Estimated by a model fitted to DFT

compound  theory  remark  result
orthorhombic YAlO3(001)/cubic MgTe2(100) interface  ML-predicted r²SCAN+rVV10  -  interface separation energy 0.48 J/m²
orthorhombic PtSi(011)/trigonal La2O2S(0001) interface  ML-predicted r²SCAN+rVV10  this method failed a lab check: work of separation  interface separation energy 1.64 J/m²
cubic TmAu(100)/B2 ErMg(100) interface  ML-predicted r²SCAN+rVV10  -  interface separation energy 2.81 J/m²
I4/mmm ZrH2(112) on P4/mbm V3B2(110)  ML-predicted r²SCAN+rVV10  -  interface separation energy 3.28 J/m²
rhombohedral GeTe(11-20)/γ-Sr2GeSe4(010) interface  ML-predicted r²SCAN+rVV10  -  interface separation energy 0.48 J/m²
tetragonal PrOI(001)/cubic CsF(110) interface  ML-predicted r²SCAN+rVV10  -  interface separation energy 0.16 J/m²
cubic ScSe(100)/chalcopyrite-type CuPN2(101) interface  ML-predicted r²SCAN+rVV10  this method failed a lab check: work of separation  interface separation energy 2.26 J/m²
fcc Ni(111)/D0a TaNi3(001) interface  ML-predicted r²SCAN+rVV10  -  interface separation energy 4.75 J/m²
rhombohedral NaInSe2(01-12)/trigonal Li2CeP2(0001) interface  ML-predicted r²SCAN+rVV10  -  interface separation energy 0.38 J/m²
Imm2 Cu2SnTe3(010) on P4/mmm NbIr(101)  ML-predicted r²SCAN+rVV10  -  interface separation energy 1.87 J/m²
Pm-3m Pd3Sn(111) on R3m NiS(11-20)  ML-predicted r²SCAN+rVV10  -  interface separation energy 1.69 J/m²
TaN-ended ε-Fe2N-type Ta2N(−12−11)/Hf(0001) interface  ML-predicted r²SCAN+rVV10  this method has passed no lab check, and failed one on pairs that react  work of interfacial separation per unit area 4.54 J/m²
cubic PtAl(110)/cubic Ta3Al2C(110) interface  ML-predicted r²SCAN+rVV10  -  interface separation energy 4.52 J/m²
P4/mbm Hf3Si2(100) on Cmcm Ta3N5(001)  ML-predicted r²SCAN+rVV10  this method failed a lab check: work of separation  interface separation energy 2.95 J/m²
Pm-3m MgPd(110) on P3121 GeO2(10-10)  ML-predicted r²SCAN+rVV10  this method failed a lab check: work of separation  interface separation energy 2.96 J/m²
tetragonal Ba2CaWO6(001)/cubic ZnGa2O4(100) interface  ML-predicted r²SCAN+rVV10  -  interface separation energy 2.08 J/m²
orthorhombic Cu3Ge(001)/tetragonal AgGaSe2(110) interface  ML-predicted r²SCAN+rVV10  this method failed a lab check: work of separation  interface separation energy 1.11 J/m²
hexagonal Pd2Ge(10-10)/B2 HoRh(110) interface  ML-predicted r²SCAN+rVV10  -  interface separation energy 3.09 J/m²
antiperovskite Ti3InN(100)/orthorhombic Y3Ge5(001) interface  ML-predicted r²SCAN+rVV10  -  interface separation energy 3.79 J/m²
body-centered tetragonal In(110)/hexagonal K3Bi(0001) interface  ML-predicted r²SCAN+rVV10  this method failed a lab check: work of separation  interface separation energy 0.76 J/m²
cubic Ba3SnO(111)/cubic ZnSe(111)B interface  ML-predicted r²SCAN+rVV10  this method failed a lab check: work of separation  interface separation energy 1.76 J/m²
P63/mmc Mg(0001) on I4/m Ti5Se4(100)  ML-predicted r²SCAN+rVV10  -  interface separation energy 0.62 J/m²
MoN-ended δ-MoN-type MoN(11−20)/CuPd(110) interface  ML-predicted r²SCAN+rVV10  this method has passed no lab check, and failed one on pairs that react  work of interfacial separation per unit area 3.24 J/m²
hexagonal Ti3Se4(10-10)/tetragonal SrCu2O2(100) interface  ML-predicted r²SCAN+rVV10  this method failed a lab check: work of separation  interface separation energy 1.53 J/m²